compound  symmetry  method  refractive index at 589 nm
Ag2Sr(TiO3)2  P2_1/c, No. 14  ML-r2SCAN shifted to the HSE06 gap  2.27
Rb2CeUO6  Fm-3m, No. 225  ML-r2SCAN shifted to the HSE06 gap  2.16
O14H16N14Zn  C2/m, No. 12  ML-r2SCAN+rVV10 shifted to the HSE06 gap  1.76
SrV2(P2S7)2  P-1, No. 2  ML-r2SCAN+U shifted to the HSE06 gap  2.49
Fr2Rb2MgAs2  R-3m, No. 166  ML-r2SCAN+rVV10 shifted to the HSE06 gap  2.94
CaMg3Zr3SnO12  P-1, No. 2  ML-r2SCAN shifted to the HSE06 gap  1.97
Cs3Ag13Te3O23  C2/c, No. 15  ML-r2SCAN shifted to the HSE06 gap  2.47
CsP4N7  P2_1, No. 4  ML-r2SCAN shifted to the HSE06 gap  2.00